ML estimates for real and hypothetical materials (not first-principles results):

| crystal | symmetry | functional | average sound speed v_avg [km s⁻¹] |
|---|---|---|---|
| LiCaNbIrN3 | P4/mmm | ML-r2SCAN | 3.73 |
| orthorhombic Ba6Zr12In2Ir10Au3 | Cmmm | ML-r2SCAN | 2.05 |
| cubic MgSi2Bi24O41 | I23 | ML-r2SCAN | 2.17 |
| V5Hf4Ir | P4/mmm | ML-r2SCAN | 2.60 |
| tetragonal Mg6ZrFe3Pd3Au10 | P4/mmm | ML-r2SCAN | 2.03 |
| monoclinic Mg8RuIn2 | C2/m | ML-r2SCAN | 2.90 |
| monoclinic AcLuMgTa21B6 | C2 | ML-r2SCAN | 2.68 |
| tetragonal HfIr2Au | P4/mmm | ML-r2SCAN | 2.75 |
| Sr50Mg2ScPd7 | R3 | ML-r2SCAN | 1.77 |
| tetragonal ZrMoSn4 | I4/mcm | ML-r2SCAN | 3.09 |
| trigonal Er3TlGa8C2 | P3m1 | ML-r2SCAN | 2.81 |
| NbGa2Co2Mo2Pd3 | P-42m | ML-r2SCAN | 3.01 |
| LaNi2Pt | P4/mmm | ML-r2SCAN | 2.24 |
| tetragonal Na3NbO4 | I4/mmm | ML-r2SCAN | 4.59 |
| hexagonal Zr4MnAlC2 | P-6m2 | ML-r2SCAN | 4.14 |
| monoclinic Ca3Ti7FePdN9 | Cm | ML-r2SCAN | 4.98 |
| cubic Y3Sb5O12 | I-43m | ML-r2SCAN | 3.25 |
| monoclinic SrGa2I8 | C2/m | ML-r2SCAN+rVV10 | 1.130 |
| triclinic C8H8HoClO9 | P-1 | ML-r2SCAN+rVV10 | 2.45 |
| trigonal Y2IrPd3In2 | P3m1 | ML-r2SCAN | 2.22 |
| Ca6Si2NF | Fm-3m | ML-r2SCAN | 4.75 |
| rhombohedral Ti2InN | R3m | ML-r2SCAN | 4.37 |
| BaCoSeO6 | C2 | ML-r2SCAN+U | 3.41 |
| monoclinic Mg(Bi2NF3)2(AsF6)2 | P21/c | ML-r2SCAN+rVV10 | 2.15 |
| Cu2TeS | P-4m2 | ML-r2SCAN | 1.89 |
| tetragonal Ca6ScIn4Ag2Rh9 | I-4 | ML-r2SCAN | 2.46 |
| tetragonal MnPt2O4 | I41/a | ML-r2SCAN | 2.62 |
| MnLaPtAl | F-43m | ML-r2SCAN | 1.87 |
| ScMnRu2 | Fm-3m | ML-r2SCAN | 3.44 |
| tetragonal Sc2NiSn8 | P4/mmm | ML-r2SCAN | 1.75 |
| cubic Sr4Ta6O19 | I23 | ML-r2SCAN | 2.74 |
| LaPt2Au8 | C2/m | ML-r2SCAN+U | 1.34 |